# Neural-network predictions for known or invented materials (not first-principles results)

formula & symmetry & system & method & remark & result \\
\hline
HfZr$_2$N & P6$_3$/mmc & N diffusing interstitially, path: the easiest & ML-r2SCAN on a learned potential's paths & - & migration barrier 1.63 eV \\
YTi2In3 & P4/mmm & - & ML-DFT-r2SCAN & - & plasma frequency 2.92 eV \\
C2H3AgN6O2 & P21/c, #14 & - & ML-DFT-r2SCAN & without LO-TO splitting & top optical phonon 3138 cm⁻¹ \\
amorphous SiO2/HfO2 with an oxide layer of 75% Rb and 25% Gd & - & - & ML-DFT-r2SCAN & a learned potential made the glass; this method failed a lab check; the HfO2 is largely crystalline & threshold shift -1.721 V \\
SrSnO2 & P3121 & (11-20) surface & ML-DFT-r2SCAN & - & ionization potential 4.05 eV \\
In$_4$ScSe$_8$ & R$\bar{3}$m & - & ML-DFT-r2SCAN & - & estimated band gap 0.00 eV \\
Rb$_3$Y$_2$As$_3$O$_{12}$ & R$\bar{3}$c & - & ML-r2SCAN, quasi-harmonic to first order & - & mean linear thermal expansion at 300 K by r2SCAN 8.1 10⁻⁶/K \\
ZrSbPt & P6$_3$/mmc & - & ML-DFT-r2SCAN & - & shear modulus 36.2 GPa \\
non-crystalline Si-Sc-Al-O-N (cation ratio Si:Sc:Al = 71:22:7, N/(N+O) = 0.3) & - & - & ML-DFT-r2SCAN & a learned potential made the glass & formation energy -2.46 eV/atom \\
β-Ga$_{1.25}$Al$_{0.75}$O$_3$/β-Al$_{0.5}$In$_{0.25}$Ga$_{1.25}$O$_3$ heterojunction (substrate: β-Al$_{1.25}$In$_{0.25}$Ga$_{0.5}$O$_3$(010)) & - & - & an ML model of a dielectric-dependent hybrid with spin–orbit coupling & this method failed a lab check & hole barrier from the first layer into the second -0.10 eV \\
amorphous Si14Ge11Se45S30 & - & - & ML-r2SCAN+D3 & a learned potential made the glass & estimated gap without tail states 2.11 eV \\
TaO$_2$(110)/ZnO(10$\bar{1}$0) stack & - & - & ML-r2SCAN+rVV10 with HSE06 band edges & this method failed a lab check & electron barrier -0.18 eV \\